Q: What does ML-r²SCAN give for BiIn16V15O64 [P1] (remark: without LO-TO splitting)?
A: The highest optical phonon frequency at Γ is 970 cm^-1.

Q: What does ML-HSEsol give for Cr2Ga4Sn6Se21 [P-1] (remark: without LO-TO splitting)?
A: The highest optical phonon frequency at Γ is 281 cm^-1.

Q: What does ML-r2SCAN+rVV10 give for BeY2Te4 [Imma] (remark: without LO-TO splitting)?
A: The highest optical phonon frequency at Γ is 438 cm^-1.

Q: What does ML-r²SCAN give for MgB2SiN4 [I-42m] (remark: without LO-TO splitting)?
A: The highest optical phonon frequency at Γ is 1020 cm^-1.

Q: What does ML-r²SCAN give for Sc2Fe2B2C [C2/m] (remark: without LO-TO splitting)?
A: The highest optical phonon frequency at Γ is 896 cm^-1.

Q: What does ML-r²SCAN give for Cs2PtF5 [C2/c] (remark: without LO-TO splitting)?
A: The highest optical phonon frequency at Γ is 570 cm^-1.

Task: estimate the ML-r²SCAN result for ScZr2Cu2 [P4/m] (remark: without LO-TO splitting).
Answer: highest optical phonon frequency at Γ 229 cm^-1

Q: What does ML-r²SCAN give for KGa2Si3 [P63] (remark: without LO-TO splitting)?
A: The highest optical phonon frequency at Γ is 429 cm^-1.

Q: What does ML-r²SCAN give for MgZn2Ga2Ag3Pd2 [Cmc21] (remark: without LO-TO splitting)?
A: The highest optical phonon frequency at Γ is 248 cm^-1.

Q: What does ML-r²SCAN give for BeZnSi2As4 [I-4] (remark: without LO-TO splitting)?
A: The highest optical phonon frequency at Γ is 497 cm^-1.

Task: estimate the ML-r²SCAN result for Fe5B6 [Cmmm] (remark: without LO-TO splitting).
Answer: highest optical phonon frequency at Γ 913 cm^-1

Task: estimate the ML-r²SCAN result for NaSn2(VO4)3 [R-3c] (remark: without LO-TO splitting).
Answer: highest optical phonon frequency at Γ 1017 cm^-1

Task: estimate the ML-r2SCAN0 result for monocalcium aluminate [Fd-3m] (remark: without LO-TO splitting).
Answer: highest optical phonon frequency at Γ 800 cm^-1

Task: estimate the ML-r²SCAN result for Cs3LiMo2O8 [P-3m1] (remark: without LO-TO splitting).
Answer: highest optical phonon frequency at Γ 939 cm^-1

Task: estimate the ML-r2SCAN+rVV10 result for KVO(SO4)2 [P212121] (remark: without LO-TO splitting).
Answer: highest optical phonon frequency at Γ 1332 cm^-1

Q: What does ML-r2SCAN+rVV10 give for CaLa2ZrSe6 [C2/m] (remark: without LO-TO splitting)?
A: The highest optical phonon frequency at Γ is 233 cm^-1.

Task: estimate the ML-r²SCAN result for Mg3Al2Zr3O12 [I41] (remark: without LO-TO splitting).
Answer: highest optical phonon frequency at Γ 808 cm^-1

Task: estimate the ML-r²SCAN result for tricadmium silicate [P42/mcm] (remark: without LO-TO splitting).
Answer: highest optical phonon frequency at Γ 950 cm^-1

Task: estimate the ML-r2SCAN+rVV10 result for Pb4MgS5 [C2/m] (remark: without LO-TO splitting).
Answer: highest optical phonon frequency at Γ 260 cm^-1

Q: What does ML-r²SCAN give for Mg2B24C [P-4n2] (remark: without LO-TO splitting)?
A: The highest optical phonon frequency at Γ is 1167 cm^-1.

Task: estimate the ML-r²SCAN result for Na2[As(OH)4]Cl [P4/nmm] (remark: without LO-TO splitting).
Answer: highest optical phonon frequency at Γ 3434 cm^-1

Task: estimate the ML-r2SCAN+U+rVV10 result for hexagonal perovskite rubidium nickel chloride (remark: without LO-TO splitting).
Answer: highest optical phonon frequency at Γ 294 cm^-1

Q: What does ML-r2SCAN+U give for NiVW2O6 [R3] (remark: without LO-TO splitting)?
A: The highest optical phonon frequency at Γ is 684 cm^-1.

Task: estimate the ML-r2SCAN+U result for Sc11In11Sb6O48 [P3m1] (remark: without LO-TO splitting).
Answer: highest optical phonon frequency at Γ 768 cm^-1

Q: What does ML-r²SCAN give for Li2AlBS4 [I-4] (remark: without LO-TO splitting)?
A: The highest optical phonon frequency at Γ is 613 cm^-1.

Q: What does ML-r2SCAN+rVV10 give for Na2Al2Se3S [P21212] (remark: without LO-TO splitting)?
A: The highest optical phonon frequency at Γ is 465 cm^-1.

Task: estimate the ML-r²SCAN result for Na2Al(OH)4Cl [P4/nmm] (remark: without LO-TO splitting).
Answer: highest optical phonon frequency at Γ 3775 cm^-1

Q: What does ML-r²SCAN give for Na2B2S7 [C2/c] (remark: without LO-TO splitting)?
A: The highest optical phonon frequency at Γ is 763 cm^-1.

Task: estimate the ML-r²SCAN result for CdV2O6 [C2/m] (remark: without LO-TO splitting).
Answer: highest optical phonon frequency at Γ 941 cm^-1

Q: What does ML-PBE0 give for Ba3Si6S7(CN2)2N4 [P1] (remark: without LO-TO splitting)?
A: The highest optical phonon frequency at Γ is 2308 cm^-1.

Q: What does ML-HSEsol give for LiMgBSe3 [Cc] (remark: without LO-TO splitting)?
A: The highest optical phonon frequency at Γ is 749 cm^-1.

Task: estimate the ML-r²SCAN result for Ca4BeAg2Au2O9 [Cmce] (remark: without LO-TO splitting).
Answer: highest optical phonon frequency at Γ 772 cm^-1